Every entry in this file is a machine-learned estimate of what the listed functional would return, not a calculated or measured result. Some random noise has been added.

If you need the E<sub>b</sub> (positive if bound) for neutral defects for the Cr–Pt complex (Cr<sub>i</sub>–Pt<sub>Mg</sub>) in B1 MgO, ML-predicted HSE06 gives 4.1 eV.
Density functional theory with ML-predicted HSE06 puts the binding energy (positive if they attract) (between neutral defects) for the Au interstitial complexed with the Ru interstitial in CdTe at 1.31 eV.
This section concerns Co on Al's site next to La on Al's site in theta-Al2O3 (C2/m), whose binding energy for neutral pair from neutral constituents (energy cost of separating the pair) in ML-predicted HSE06 is 0.7 eV.
According to ML-predicted HSE06, the defect-pair binding energy for single-layer MoTe2 containing a single yttrium atom replacing Te and the lithium adatom as nearest neighbours (remark: all defects neutral) equals 1.0 eV.
For Ag substituting for Ti adjacent to Sc substituting for Ti in anatase TiO2, the binding energy (positive if they attract) (between neutral defects) at the ML-predicted HSE06 level of theory is 0.1 eV.
Note on a complex of As at the O position and Li at an interstitial site (As(O)–Li(i)) in cassiterite (SnO2): complex binding energy (positive if bound) for neutral defects with ML-predicted HSE06 is 1.0 eV.
For interstitial Pd next to interstitial Zr in α-quartz SiO2 (P3221), ML-predicted HSE06 gives the pairing energy for neutral defects (isolated defects minus complex) as about 3.0 eV.
Modelling a vacancy of In next to interstitial Cr in InGaZnO4 (P2/m, an ordered alloy) with ML-predicted HSE06, one finds that the pairing energy for neutral defects (> 0 is attractive) is 8.81 eV.
The binding energy (energy released on pairing) for neutral pair from neutral constituents that ML-predicted HSE06 assigns to a Se vacancy complexed with a Co interstitial defect in 2H-tungsten(IV) selenide is 1.5 eV.
For the Mnᵢ-C(In) associate in zinc blende InP, ML-predicted HSE06 gives the binding energy (neutral defects, energy released on pairing) as 3.7 eV.
The complex binding energy (neutral pair from neutral constituents, energy cost of separating the pair) that ML-predicted HSE06 assigns to the As$_{N}$-Bi$_{N}$ complex in h-boron nitride (P6$_{3}$/mmc) is 0.5 eV.
The ML-predicted HSE06 prediction for the association energy for neutral pair from neutral constituents (> 0 is attractive) of Mo on B's site next to interstitial B in cubic BAs (F-43m) is 1.54 eV.
Within the ML-predicted HSE06 approximation, the E_bind (isolated defects minus complex) for neutral defects for O on S's site next to interstitial Ru in zinc-blende ZnS (F-43m) takes the value 0.97 eV.
Result for the Li–Te complex (Li_i–Te_S) in 2H-molybdenum disulfide, ML-predicted HSE06 level, binding energy E_b (neutral pair from neutral constituents, positive = bound): 0.00 eV.
For a vacancy on the nitrogen sublattice neighboring magnesium replacing nitrogen (VN–MgN) in sinoite (Si2N2O), the ML-predicted HSE06 binding energy of the complex (energy cost of separating the pair) for neutral defects is about 2.7 eV.
Note on a complex of the N interstitial and the Ni interstitial in zinc-blende ZnS: pair binding energy (positive if bound) for neutral defects with ML-predicted HSE06 is 3.5 eV.
